## orthorhombic Mg5Ni9Pd6 (Pnma, no. 62)
ML-HSE06 results
predicted energy band gap: 0.0 eV

## (110) tetragonal MgGeP2 surface (I-42d, no. 122)
ML-r²SCAN results
r²SCAN adsorption energy of H2O: -1.1 eV

## monoclinic Sr8Zn2As (C2/m, no. 12)
ML-r²SCAN results
predicted energy band gap: 0.0 eV

## (101) orthorhombic BiTa2O6F surface (Imma, no. 74)
ML-r²SCAN results
surface energy: 0.7 J/m²

## La2AgAu3 (Fmmm)
ML-r²SCAN results
heat of formation: -0.8 eV/atom

## cubic MgZn3Se4 (P-43m, no. 215), neutral zinc vacancy defect, Zn-rich
ML-r²SCAN results
defect formation enthalpy ΔHf: 4.0 eV

## (100) tetragonal MgAg2Au surface (I-4m2, no. 119)
ML-PBEsol results
surface energy: 1.1 J/m²

## Sn22H16N2O14 (P-1)
ML-r2SCAN+rVV10 results
hole eff. mass: 1.7 m_0

## film of NaHF2(11-20) on monoclinic Ga2O3(100)
ML-r2SCAN+rVV10 with HSE06 band edges results
valence band discontinuity ΔEv (positive if higher in the film): -2.7 eV

## Pr2Mn2O5S2 (I4/mmm)
ML-r²SCAN results
heat of formation: -2.5 eV/atom

## SrSnO3/K0.5Na0.5NbO3 on PbHfO3(001)
an ML model of a dielectric-dependent hybrid with spin–orbit coupling results
remark: this method failed a lab check
conduction band discontinuity ΔEc (positive if higher in the second layer): -0.5 eV

## I41/a SrWO4(001) on Cm B4C(010)
ML-r2SCAN+rVV10 with HSE06 band edges results
valence band discontinuity ΔEv (positive if higher in the film): -3.3 eV

## interface of InP with MgSSe (31.25% Se), strained to InP (001)
ML-HSE06 with spin–orbit coupling results
remark: this method failed a lab check
valence band discontinuity ΔEv (positive if higher in the first layer): 1.5 eV

## Ba2CaWO6(001) on a BaO2(001) substrate
ML-r2SCAN+rVV10 results
remark: this method failed a lab check
separation work: 1.0 J/m²

## SrZrO3/Ba0.5Pb0.5Sn0.25Ti0.75O3 on KNbO3(001)
an ML model of a dielectric-dependent hybrid with spin–orbit coupling results
remark: this method failed a lab check
conduction band discontinuity ΔEc (positive if higher in the second layer): -2.0 eV

## hexagonal La3ZnAlS7 (P63, no. 173), chromium substitutional on zinc
ML-HSE06 results
remark: further charges may be stable
(0/-) defect level above the top of the valence band: 2.5 eV

## rhombohedral Cs3La3Bi2 (R-3m, no. 166)
ML-r2SCAN+rVV10 results
bulk modulus B: 15 GPa

## (001) triclinic Y2Ta2Nb3Ge3Br15O11 surface (P-1, no. 2), from the bulk band edges
ML-r²SCAN results
E_vac − E_VBM: 6.5 eV

## triclinic Cu3Mo2O9 (P-1, no. 2)
ML-r2SCAN+U results
bulk modulus B: 50 GPa

## film of SrZnF4(001) on BaF2(111)
ML-r2SCAN+rVV10 with HSE06 band edges results
valence band discontinuity ΔEv (positive if higher in the film): -0.2 eV

## orthorhombic Ba2VGaSn4O14 (Pbam, no. 55)
ML-r²SCAN results
remark: without LO-TO splitting
highest optical phonon frequency at Γ: 794 cm⁻¹

## Ba2Ca2Pt3 (C2/m)
ML-r²SCAN results
heat of formation: -0.8 eV/atom

## Cs2RbFe(CSb)6 (P21/c)
ML-r²SCAN results
remark: without LO-TO splitting
highest optical phonon frequency at Γ: 1425 cm⁻¹

## trigonal Cs3RbAg6S5 (P31m, no. 157)
ML-r2SCAN+rVV10 results
hole eff. mass: 2.2 m_0